Estimates from a network trained on simulations (not simulated directly)

Calculations on amorphous Si1O1.71N0.19 on InGaAs2 with ML-r2SCAN with hybrid band edges (remark: a learned potential made the glass; this method failed a lab check) yield a conduction-band offset ΔEc (barrier for electrons) of 4.50 eV.
With ML-RPBE, we obtain for the K2GaIO6(111) surface [Fm-3m] a H adsorption energy (RPBE) of -0.78 eV.
With ML-DFT-r2SCAN, we obtain for Sr2MnZn2 [Immm] a plasma frequency ωp of 3.08 eV.
With ML-r2SCAN+U, we obtain for Ag4NiTeO6 [P-1] (at 300 K) a monoisotopic lattice thermal conductivity of 1.97 W/(m·K).